Estimates, from a fitted model

For each compound: ML-estimated total thermal conductivity [W/(m K)]; ML-estimated bulk modulus B [gigapascals]; ML-estimated formation enthalpy [eV per atom]; ML-estimated highest phonon frequency [cm⁻¹]
Cd3OSn 12.4 62 -0.40 230
F3LiNb 3.16 67 -2.73 540
ordered CdCu4Si0.5Ge0.5Se5 1.07 70 -0.37 400
Al4Hg4SZn 18.7 57 -0.18 340
ClS4Sn3 0.93 31 -0.61 330
CaIn2Se4 1.15 37 -1.09 240
Zr0.57Ti0.43CoAs 6.4 160 -0.86 320
Ga2Mg3O12Pb3 4.25 150 -1.93 680
lutetium hafnate [Fd-3m, no. 227] 1.77 180 -3.80 810
TbP4Pt3 5.5 170 -0.93 450
GePbS2 0.84 41 -0.47 330
O7PbSi2Zr 2.23 110 -2.94 1100
LaOPSe2 1.67 45 -1.84 770
GeSe3Tm 1.80 43 -1.20 300
H2HoO2P [P21/m, no. 11] 2.18 59 -1.97 2300
GeO4Sb2 2.26 40 -1.53 760
As3Ni5Pd [Pnma, no. 62] 11.0 160 -0.34 280
Pb0.6Sn0.4S 0.54 42 -0.52 220
CeN3V 8.8 190 -1.33 830
AgMg2GaS4 1.58 63 -1.16 380
Bi2PBrO5 1.25 56 -1.78 1000
Ag3As7Sn 0.96 62 -0.02 250
Ga2.56Se0.44O4 4.17 160 -2.06 810
Ag2Ba2O2Se2Zn 1.23 64 -1.62 410
Cu3NbS3.96Se0.04 3.89 43 -0.71 430
Sr4CeHo3O10 1.60 110 -3.58 640
Ca3Te7Zr2 0.89 37 -1.41 230
I2NaTl 0.369 14 -1.01 120
Cd4Ga3LuO10 4.53 140 -2.04 700